These calculated values have been blurred a little, so none is exact

Task: estimate the approximate HSE06 result for an oxygen interstitial in ferroelectric orthorhombic HfO2 (remark: the host may rearrange around O_i(+2)).
Answer: location of ε(+2/0) above the valence band edge 0.99 eV